Rough figures, taken from calculations and perturbed at random.

For SrCaSn (101) [Pnma] on top of PtS (110) [P4₂/mmc], the valence band discontinuity ΔEv (positive if higher in the film) at the approximate r2SCAN+rVV10 with HSE06 band edges level of theory is about 0.82 eV.
Result for HfSe₃ (001) [P2₁/m] on top of Si₃Ge (112) [P4̄m2] [diamond structure (110)], approximate r2SCAN+rVV10 with HSE06 band edges level, valence band discontinuity ΔEv (positive if higher in the film): -0.31 eV.
For ZnTe (110) [F4̄3m] on top of TiS₃ (001) [P2₁/m], the valence band discontinuity ΔEv (positive if higher in the film) at the approximate r2SCAN+rVV10 with HSE06 band edges level of theory is -0.07 eV.
In the case of R-3m Sb2Te3(0001) on I-42d CuAlS2(110), the valence band discontinuity ΔEv (positive if higher in the film) from approximate r2SCAN+rVV10 with HSE06 band edges is about 0.95 eV.
For LuN (100) [Fm3̄m] on top of C (100) [Fd3̄m], the approximate r2SCAN+rVV10 with HSE06 band edges valence band discontinuity ΔEv (positive if higher in the film) is -0.1 eV.
Checked the approximate r2SCAN+rVV10 with HSE06 band edges valence band discontinuity ΔEv (positive if higher in the film) for BaSnF₆ (101̄0) [R3̄] on top of BaTe (100) [Fm3̄m] and got about -6.5 eV.
